Calculated results with some random noise added

{"compound": "monoclinic gallium sesquioxide", "system": "beryllium replacing gallium neighboring beryllium replacing gallium", "method": "approximate HSE06", "remark": "the host may rearrange around Be_Ga–Be_Ga(+2); the host may rearrange around Be_Ga–Be_Ga(+1)", "(+2/+1) level relative to the valence band maximum [eV]": 0.2}